BaCa2Sn3N6 [Pm, no. 6]
functional: ML-r2SCAN+rVV10
formation energy per atom: -0.59 eV/atom

boron thiophosphate [I222, no. 23]
functional: ML-r²SCAN
remark: without LO-TO splitting
highest Γ-point phonon frequency: 722 cm^-1

amorphous S9Ge7Se84
functional: ML-r2SCAN+rVV10
remark: a learned potential made the glass
dens.: 4.00 g cm⁻³

CuZnBiSe3 [I-42d, no. 122]
functional: ML-r²SCAN
bulk modulus B_0: 53 GPa

P2SeS2(101) slab [P21/c, no. 14], from the bulk band edges
functional: ML-HSE
ionization energy: 6.23 eV

SrMn9Ga3 [C2/m, no. 12]
functional: ML-r²SCAN
formation energy per atom: -0.10 eV/atom

GaSb/In0.0625Ga0.9375Sb on InAs0.625Sb0.375(001)
functional: ML-HSE06 + spin-orbit coupling
remark: this method failed a lab check
conduction band offset of In0.0625Ga0.9375Sb with respect to GaSb: -0.05 eV

HfZr4Sn [P6/mmm, no. 191]
functional: ML-r²SCAN
plasma frequency: 2.87 eV

Pt2GeSi(001) slab [P21/m, no. 11]
functional: ML-r²SCAN
electron work function: 4.66 eV

bilayer Ta2RuSe7
functional: ML-r2SCAN+rVV10
remark: this method failed a lab check
reversible work of separation per unit interface area: 0.339 J m⁻²

Ba/Ga2AsSb(110) interface
functional: ML-r²SCAN
energy per unit interface area: -2.12 J m⁻²

Rh5S4(10-3) slab [P21/c, no. 14]
functional: ML-r2SCAN+rVV10
electron work function: 5.15 eV

Rb2KCaBr5 [I4/mcm]
functional: ML-r2SCAN+rVV10
formation energy per atom: -2.07 eV/atom

NaK3Se4 [Immm, #71], Na-site Ho
functional: ML-r2SCAN with HSE06 band edges
remark: further charges may be stable; 4f levels left out
(−/0) defect level above the top of the valence band: 1.66 eV

La6Ir3Te [P21/m, no. 11]
functional: ML-r2SCAN+rVV10
predicted band-gap energy: 0.00 eV

CaMg6Ru4(20-21) slab [P-6m2, no. 187]
functional: ML-r²SCAN
surface energy γ: 1.13 J m⁻²